amorphous SnO2–Al2O3–In2O3 (66.7 mol% SnO2, 24 mol% Al2O3, 9.3 mol% In2O3) by ML-r2SCAN (remark: a learned potential made the glass) -> static dielectric constant 12.9
amorphous ZrO2–TiO2–La2O3 (59.8 mol% ZrO2, 37.1 mol% TiO2, 3.1 mol% La2O3) by ML-r2SCAN (remark: a learned potential made the glass) -> static dielectric constant 25.6
amorphous Sc48Zn18Se34 (at.%) by ML-r2SCAN (remark: a learned potential made the glass) -> static dielectric constant 17.0
amorphous Ta2O5–La2O3–WO3–SiO2 (77.6 mol% Ta2O5, 9.3 mol% La2O3, 7.5 mol% WO3, 5.6 mol% SiO2) by ML-r2SCAN (remark: a learned potential made the glass) -> static dielectric constant 18.3
amorphous Nb53La24Sn23 oxide by ML-r2SCAN (remark: a learned potential made the glass) -> static dielectric constant 20.5
amorphous TiO2–SrO–HfO2 (84 mol% TiO2, 10 mol% SrO, 6 mol% HfO2) by ML-r2SCAN (remark: a learned potential made the glass) -> static dielectric constant 28.3
amorphous Al2O3–HfO2–GeO2 (57.5 mol% Al2O3, 33.1 mol% HfO2, 9.4 mol% GeO2) by ML-r2SCAN (remark: a learned potential made the glass) -> static dielectric constant 10.8
amorphous Ga2O3–In2O3–SiO2 (82.9 mol% Ga2O3, 7.6 mol% In2O3, 9.5 mol% SiO2) by ML-r2SCAN (remark: a learned potential made the glass) -> static dielectric constant 11.1
amorphous Ta2O5–Y2O3–B2O3 (73 mol% Ta2O5, 15 mol% Y2O3, 12 mol% B2O3) by ML-r2SCAN (remark: a learned potential made the glass) -> static dielectric constant 16.8
amorphous GeO2–HfO2–Nb2O5–SrO (57.8 mol% GeO2, 27.8 mol% HfO2, 7 mol% Nb2O5, 7.5 mol% SrO) by ML-r2SCAN (remark: a learned potential made the glass) -> static dielectric constant 11.0
amorphous Ga20Ge46Se34 (at.%) by ML-r2SCAN (remark: a learned potential made the glass) -> static dielectric constant 18.3
amorphous Si79B21 oxynitride with 46% N by ML-r2SCAN (remark: a learned potential made the glass) -> static dielectric constant 5.45